Properties predicted by machine learning

Formula & Space group & System & Theory & Remark & Result \\
\hline
CaAu2Se2 & I41/amd & at 300 K & ML-r2SCAN+rVV10 & - & isotopically pure lattice thermal conductivity 1.24 W/m-K \\
Nb$_{6}$Sn$_{21}$W$_{3}$O$_{49}$ & P1 & - & ML-HSE06 hybrid DFT & - & predicted energy gap 1.54 eV \\
BaSr$_{15}$La$_{4}$Mg$_{5}$Ti & P4/mmm & - & ML-r2SCAN meta-GGA & - & plasma energy 1.45 eV \\
RuAs$_{3}$ & Im$\bar{3}$ & - & ML-r2SCAN meta-GGA & - & rigidity modulus 67 GPa \\
non-crystalline Si$_{0.7}$Sb$_{0.3}$ & - & - & ML-HSE06 hybrid DFT & a learned potential made the glass & predicted band gap E$_{g}$ excluding band-tail states 1.67 eV \\
TiSnO$_{4}$ & P1 & - & ML-r2SCAN meta-GGA & - & electron effective mass m* 1.85 m₀ \\
Co$_{3}$MnSe$_{4}$ & P$\bar{4}$3m & Mn on the Se site, optimal growth conditions for forming the defect & ML-r2SCAN with HSE06 band edges & further charges may be stable & formation energy ΔE$_{f}$ with the Fermi level at the center of the bandgap 2.93 eV \\
RuRh3Mg4 & P4/mmm & - & ML-r2SCAN meta-GGA & - & B$_{0}$ 133 GPa \\
non-crystalline As$_{20}$Ga$_{13}$Ge$_{15}$Se$_{7}$Te$_{45}$ & - & - & ML-HSE06 hybrid DFT & a learned potential made the glass & predicted band gap E$_{g}$ excluding band-tail states 1.47 eV \\
non-crystalline SiLaO$_{x}$N$_{y}$ (Si:La = 85:15, O:N = 77:23) & - & - & ML-r2SCAN meta-GGA & a learned potential made the glass & ΔE$_{f}$ -2.54 eV atom⁻¹ \\
NaCu3O2 & R-3m & - & ML-r2SCAN meta-GGA & - & formation energy from the elements -0.77 eV atom⁻¹ \\
AgAl3As2Se2 & P-4m2 & Ru on Se's site, in the growth that favours it most & ML-r2SCAN with HSE06 band edges & further charges may be stable & formation energy ΔE$_{f}$ with the Fermi level at the center of the bandgap 2.77 eV \\
LaAlZn8Mo2Os2Au3 & P-3m1 & (02-27) surface & ML-r2SCAN meta-GGA & - & work function Φ 4.14 eV \\
Li in Cu at 500 K & - & - & ML-r2SCAN meta-GGA & - & segregation free energy at grain boundaries (ΔF$_{seg}$) -0.25 eV \\
TiSn$_{3}$Sb$_{5}$ & Pm & - & ML-r2SCAN meta-GGA & - & B$_{0}$ 45.3 GPa \\
LuTi on top of a-HfO$_{2}$ & - & - & ML-r2SCAN meta-GGA & a learned potential made the glass; this method failed a lab check & effective work function (EWF) 3.33 eV \\